Estimated by a model fitted to DFT

ML-HSE06 hybrid DFT gives a La–P defect pair (LaHf–PO) in monoclinic hafnium dioxide (No. 14) a pair binding energy for La_Hf[−1] + P_O[+7] ⇌ (La_Hf–P_O)[+6] (> 0 is attractive) of 1.85 eV.